| Crystal | Space group | Functional | Average phonon frequency [1/cm] |
|---|---|---|---|
| orthorhombic TiMnP | Pnma | ML-r²SCAN | 276 |
| melilite-type strontium zinc silicate | - | ML-r²SCAN | 416 |
| tetragonal BeSiAs<sub>2</sub> | I-42d | ML-r²SCAN | 305 |
| Ba2CuOsO6 | I4/mmm | ML-r²SCAN | 272 |
| CsSrP | P-62m | ML-r²SCAN+rVV10 | 113 |
| orthorhombic gallium tantalate | Pnc2 | ML-r²SCAN | 386 |
| monoclinic Sr<sub>4</sub>Ta<sub>4</sub>O<sub>11</sub> | Pm | ML-r²SCAN | 303 |
| hexagonal dimanganese arsenide | P-62m | ML-r²SCAN | 168 |